Machine-learning estimates, not calculations

At the estimated HSE06 level, the first-neighbour pair formed by P on the Hf sublattice and one B atom in place of a host Hf atom in ferroelectric orthorhombic HfO2 shows a fixed-charge binding energy (q = +2) of 1.01 eV.